# Properties predicted by machine learning for known or invented materials (not first-principles results)

Y<sub>6</sub>Pd<sub>20</sub>P<sub>13</sub> (P-6, No. 174)
functional: ML-r2SCAN
shear modulus μ: 50 GPa

MoMn(001) surface (Cmme, No. 67)
functional: an ML model of the study of adsorption in HSE06 (starting from r²SCAN+rVV10's structures)
CO adsorption energy (HSE06): -2.00 eV